Predictions of a model fitted to DFT (not simulated directly)

formula & method & remark & interfacial work of separation [J/m2] \\
\hline
P-3m1 SnSe2(0001) on C2/m Nb2Se(001) & ML-r²SCAN+rVV10 & this method failed a lab check & 0.85 \\
Sr$_{2}$B$_{2}$O$_{5}$ (001)/AlAsO$_{4}$ (0001) stack & ML-r²SCAN+rVV10 & this method failed a lab check & 1.67 \\
BaAl$_{2}$Te$_{4}$ (100)/PtGe (011) stack & ML-r²SCAN+rVV10 & this method failed a lab check & 0.58 \\
BaCO$_{3}$ (001)/ZnO (10$\bar{1}$0) stack & ML-r²SCAN+rVV10 & this method failed a lab check & 0.92 \\